Machine-learning estimates, not calculations

ordered Hf0.5Zr0.5O2 (#7), complex formed by a Re-for-Zr substitution and a N-for-O substitution, ordered mixed crystal by ML-predicted HSE → pairing energy (positive if bound) for N_O••• + Re_Zr••• -> (N_O–Re_Zr)•••••• -0.78 eV
theta-Al2O3 (C2/m), Cu on Al's site next to a vacancy of Al by ML-predicted HSE (remark: shallow levels aren't counted) → double acceptor level (−/2−) above Ev 1.98 eV
tetragonal SnO, diffusion of interstitial Ba, doubly positive by ML-estimated r²SCAN → migration barrier 0.91 eV
monoclinic HfO2, complex formed by an O self-interstitial and a Re-for-Hf substitution by ML-predicted HSE (remark: shallow levels aren't counted) → triple acceptor level (2−/3−) above Ev 5.26 eV
monoclinic ZrO2 (#14), complex formed by Na in an interstitial position and an I-for-O substitution by ML-HSE → pairing energy (positive if bound) for Fermi level at the host's own trapped hole's level -0.17 eV
cubic InP (#216), complex formed by O in an interstitial position and a Nb-for-In substitution by estimated HSE → pairing energy (positive if bound) for Nb_In• + O_i× -> (Nb_In–O_i)• 0.32 eV
HfSiO4 (#141), complex formed by a vacancy on the Hf sublattice and a Ge-for-Si substitution by ML-estimated HSE (remark: shallow levels aren't counted) → transition level (0/2−) above Ev 1.79 eV
bixbyite In2O3, complex formed by Ni in an interstitial position and C in an interstitial position by ML-predicted HSE → pairing energy (positive if bound) for C_i• + Ni_i× -> (C_i–Ni_i)• 0.74 eV
β-Si3N4, diffusion of interstitial Sb, singly positive by ML-HSE → migration barrier 0.12 eV
3C-SiC, V_Si-mediated Zr_Si diffusion, doubly negative by ML-r²SCAN → migration barrier 4.01 eV
β-Ga2O3 (#12), complex formed by Ni in an interstitial position and a Cl-for-O substitution by ML-predicted HSE (remark: shallow levels aren't counted) → triple donor level (3+/2+) above Ev 2.13 eV
GaAs (F-43m), Fe migration by the vacancy mechanism, zinc-blende, on Ga's site, paired with a vacancy of Ga, charge -5 by ML-predicted r²SCAN → migration barrier 1.85 eV